According to ML-DFT (r2SCAN), largely disordered Nb3Tl on amorphous ZrO2 (remark: a learned potential made the glass; this method failed a lab check) has a Φm,eff of 3.79 eV.
According to ML-DFT (r2SCAN), CuTc deposited on amorphous Al₂O₃ (remark: a learned potential made the glass; this method failed a lab check) has a Φm,eff of 4.11 eV.